Surrogate-model predictions

ML-estimated r2SCAN+rVV10 predicts that cubic ZrO2(110) deposited on orthorhombic AlGaN2(100) [wurtzite (11-20)] has an interface separation energy of 2.1 J/m². ML-estimated r2SCAN+rVV10 predicts that tetragonal TiAl3(112) deposited on trigonal MgAl2C2(0001) (remark: this method failed a lab check: work of separation) has an interface separation energy of 1.5 J/m². ML-estimated r2SCAN+rVV10 predicts that orthorhombic Nb3B4(001) deposited on hexagonal BaAgSb(10-12) (remark: this method failed a lab check: work of separation) has an interface separation energy of 2 J/m². ML-estimated r2SCAN+rVV10 predicts that Pnma ScAlO3(100) on P-3m1 Ba3MgNb2O9(11-20) has an interface separation energy of 1.6 J/m². ML-estimated r2SCAN+rVV10 gives cubic Fe4N(110) deposited on trigonal Sb2Te(0001) an interface separation energy of 1.9 J/m². ML-estimated r2SCAN+rVV10 predicts that I4/mcm TiSb2(112) on P42/mnm Ti2N(210) has an interface separation energy of 2.9 J/m². ML-estimated r2SCAN+rVV10 gives orthorhombic CaCl2(110) deposited on tetragonal Cu2HgGeS4(001) an interface separation energy of 0.3 J/m². ML-estimated r2SCAN+rVV10 gives tetragonal PtS(101) deposited on cubic BaSnO3(110) an interface separation energy of 1.1 J/m².